Surrogate-model predictions

We ran ML-estimated HSE06 on P on Si's site next to interstitial vanadium (V, which isn't a vacancy) in diamond cubic Si (Fd-3m) and found that its binding energy for P_Si (q = +1) + vanadium_i (q = +1) ⇌ (P_Si–vanadium_i) (q = +2) (> 0 is attractive) is -0.3 eV.

We ran surrogate HSE06 on a complex of Al on the Zr site and Be replacing a Hf atom in HfZrO4 (Pc) (an ordered alloy) and found that its complex binding energy for total charge -3 is 0.03 eV.

When an extra, interstitial Co atom beside a Fe atom occupying a Ga site in wurtzite GaN (P63mc) is calculated with ML-estimated HSE06, the neutral-state association energy is 1.52 eV.

When the Ag_Si-Ru_Si complex in 3C-SiC (F-43m) is calculated with ML-estimated HSE06, the reaction energy gain for Ag_Si(0) + Ru_Si(+2) → Ag_Si–Ru_Si(+2) is 0.45 eV.